RbCaBr3 (space group Pnma, No. 62), point defect Rb_Ca by ML-r2SCAN+rVV10 with HSE06 band edges (remark: further charges may be stable) → transition level above valence band (0/-1) 1.6 eV
CuSn5Te4 (space group I4/mmm, No. 139), point defect V_Te^{0}, Te-rich regime by ML-r2SCAN+rVV10 → formation energy 1.6 eV
Bi10S19(110) slab (space group P4_2/n, No. 86), from the bulk band edges by ML-HSE06 hybrid DFT → ionization energy 5.4 eV
Sb on amorphous HfSiO4 by ML-r2SCAN meta-GGA (remark: a learned potential made the glass; this method failed a lab check) → effective work function 4.6 eV
Ba2SbO5 (space group Pnma, No. 62), point defect V_Ba^{0}, Ba-rich regime by ML-r2SCAN meta-GGA → formation energy 8.8 eV
Ti2AgIn3(113) slab (space group P4/mmm, No. 123) by ML-r2SCAN meta-GGA → work function 4.2 eV
MgCl2(0001) (P-3m1) on HfO2(10-1) (P2_1/c), coincidence cell 2 by ML-r2SCAN+rVV10 (remark: this method failed a lab check) → work of separation 0.3 J/m²
Cu2MnS3 (space group Fdd2, No. 43) by ML-HSE06 hybrid DFT → predicted band gap 0.0 eV
Au(001) coating on AlN(10−10) by ML-r2SCAN+rVV10 (remark: this method failed a lab check) → work of separation 1.9 J/m²
Fm-3m ZrN(100) on P42/mnm RuO2(100) by ML-r2SCAN+rVV10 (remark: this method failed a lab check) → work of separation 3.6 J/m²
C4H4N2O3 (space group P21/c) by ML-r2SCAN+rVV10 → formation energy -0.4 eV/atom
Pd5CaAs (space group P4/mmm, No. 123) by ML-r2SCAN meta-GGA → bulk modulus 130 GPa
K2SO4(001) (Pnma)/InSe(0001) (P6_3/mmc) heterojunction by ML-r2SCAN+rVV10 with HSE06 band edges → valence offset (film less substrate) -0.9 eV
black As, dilute point defect Ge_As by ML-r2SCAN+rVV10 → heat of solution from its element 0.0 eV
Ca2Mg2SiAs2P2(101) slab (space group P-1, No. 2), from the bulk band edges by ML-HSE06 hybrid DFT → ionization energy 4.1 eV
SrPtZn2Si2 (space group P-3m1, No. 164) by ML-r2SCAN meta-GGA → predicted band gap 0.0 eV
CsO3(101) slab (space group P2_1, No. 4) by ML-r2SCAN meta-GGA → ionization energy 4.6 eV
AcRu2S7Cl17 (space group Pnma, No. 62) by ML-r2SCAN meta-GGA → bulk modulus 10 GPa
HfO2 (space group P2_1/c, No. 14), vanadium substitutional on Hf by ML-PBE0 (remark: further charges may be stable) → transition level above valence band (0/-1) 2.5 eV
Zr2AlN(10-14) slab (space group R-3m, No. 166) by an ML model of the study of adsorption in HSE06 (starting from r2SCAN's structures) → adsorption energy of H by HSE06 -1.1 eV
Co6Ge2Sn(11-21) slab (space group P-62m, No. 189) by an ML model of the study of adsorption in HSE06 (starting from r2SCAN's structures) → adsorption energy of S by HSE06 -1.9 eV
CaAgAu2 (space group Cmcm, No. 63) by ML-r2SCAN meta-GGA → formation energy -0.5 eV/atom
LaAs(111) slab (space group Fm-3m, No. 225) by ML-r2SCAN+rVV10 → work function 2.0 eV
Al0.4375Ga0.5625As0.4375Sb0.5625/Al0.375In0.625As heterojunction, (001) orientation, at the in-plane lattice constant of InP by ML-HSE06+SOC (remark: this method failed a lab check) → hole barrier from the first layer into the second 0.5 eV
Ba2AlIr2 (space group C2/m, No. 12), point defect V_Ba^{0}, Ba-rich regime by ML-r2SCAN meta-GGA → formation energy 2.1 eV
amorphous Al70Si14Sc9Y7 oxide by ML-r2SCAN meta-GGA (remark: a learned potential made the glass) → predicted gap with tail states 4.3 eV
Na2CdSnSeS3 (space group Pc, No. 7) by ML-r2SCAN+rVV10 → bulk modulus 29 GPa
amorphous SiO2/HfO2 with an oxide layer of B, at 3.6×10¹⁴ cations/cm² by ML-r2SCAN meta-GGA (remark: a learned potential made the glass; this method failed a lab check; the HfO2 is largely crystalline) → threshold shift -0.14 V
Mg0.0625Cd0.9375Se/Cd0.75Zn0.25Se heterojunction, (001) orientation, at the in-plane lattice constant of ZnTe by ML-HSE06+SOC (remark: this method failed a lab check) → electron barrier from the first layer into the second 0.1 eV
RbAcMo2O8 (space group P4/nnc, No. 126) by ML-r2SCAN meta-GGA → mean electron effective mass 2.4 m_e
amorphous Si50In18Te32 by ML-r2SCAN+rVV10 (remark: a learned potential made the glass) → formation energy 0.0 eV/atom
SrGa2P2 (space group P2/m), neutral Ga vacancy, Ga-rich by ML-r2SCAN meta-GGA → formation energy 2.5 eV